Output of a DFT surrogate for known or invented materials

compound	space group	case	theory	remark	result
TiAl3(101)/SrMg2As2(0001) Schottky contact	-	-	ML-r2SCAN+rVV10 with HSE06 band edges	this method failed a lab check	φ_Bn 0.6 eV
Ba4Sr2P3Br3	Cmm2	(110) surface plane	ML-r2SCAN+rVV10	-	ionization energy 3.2 eV
magnesium titanium trioxide	R3c	Nb_Ti center	ML-r2SCAN with HSE06 band edges	further charges may be stable	charge-state transition level (0/+1) referenced to the VBM 4.4 eV
Nb5Rh6Cu	Immm	-	ML-DFT (r2SCAN)	-	ΔE_f -0.4 eV atom⁻¹